Neural-network predictions for known or invented materials (not calculations).

Q: What does ML-r2SCAN+rVV10 give for the monolayer GaTe/Sb(011̄2) interface?
A: The unrelaxed work of separation W_sep is 0.29 J m-2.

Task: estimate the ML-r2SCAN+rVV10 with HSE06 band edges result for Fm-3m Cs2PtCl6(110) on I4/mmm Bi2O2Se(103).
Answer: valence band offset E_v(Cs₂PtCl₆) − E_v(Bi₂O₂Se) -2.04 eV

Q: What does ML-r2SCAN give for an orthorhombic Zn₂GeO₃(111) slab (space group P2₁2₁2₁, No. 19) (from the bulk band edges)?
A: The ionization energy is 5.56 eV.

Task: estimate the ML-r2SCAN result for orthorhombic SnZn₅Nd₂ (space group Cmcm, No. 63).
Answer: Drude plasma frequency 2.92 eV

Task: estimate the ML-r2SCAN+rVV10 result for a tetragonal B₁₇H₁₇S₂(101) slab (space group I422, No. 97).
Answer: surface energy γ 0.10 J m-2

Q: What does ML-r2SCAN with HSE06 band edges give for substitutional Li on the Sr site in trigonal SrGeTeO₆ (space group P312, No. 149) (remark: further charges may be stable)?
A: The (0/−1) charge transition level above the VBM is 1.54 eV.

Q: What does ML-r2SCAN+rVV10 give for melt-quenched amorphous indium zinc silicon oxide (In₀.₈₃Zn₀.₁₁Si₀.₀₆O₁.₄₇₅) (remark: a learned potential made the glass)?
A: The Young's modulus is 105 GPa.

Task: estimate the ML-r2SCAN with HSE06's shift result for amorphous Mo81B11Al8 oxynitride with 44% N (remark: a learned potential made the glass; this method failed a lab check).
Answer: predicted band gap energy by the Tauc method 2.97 eV

Task: estimate the ML-r2SCAN+rVV10 with HSE06 band edges result for Ag(111) on MgWO4(010) (wolframite structure).
Answer: electron injection barrier 0.97 eV

Task: estimate the ML-r2SCAN result for monoclinic ZnCa₂Si₂GeN₆ (space group P2₁, No. 4).
Answer: low-frequency dielectric constant 12.5

Task: estimate the ML-r2SCAN result for a neutral vacancy on the O sublattice in triclinic W₄Y₅Ca₇O₂₄ (space group P1, No. 1) (O-rich).
Answer: E_f 5.62 eV

Task: estimate the ML-r2SCAN+rVV10 result for amorphous Sn81Ga13As6 oxide (remark: a learned potential made the glass).
Answer: volumetric mass density 6.33 g/cm³